# ML estimates for real and hypothetical materials

W8CrTiTa2 in P222_1 was studied in ML-r2SCAN, where its formation energy with SOC equals -0.02 eV atom⁻¹. CaPb2SrF8 in Pmmm was studied in ML-r2SCAN shifted to the HSE06 gap, where its static refractive index n(0) equals 1.65. a cubic CsPbBr3(110)/rhombohedral Sr2NBr(0001) stack, lattice match 2 was studied in ML-r2SCAN+rVV10, where its minimum atom–atom distance between film and substrate equals 3.04 Å. Within ML-r2SCAN shifted to the HSE06 gap, V3RbO8 in Pmna is found to have an ideal PCE at 0.5 μm absorber thickness (direct transitions only) of 1.0 %.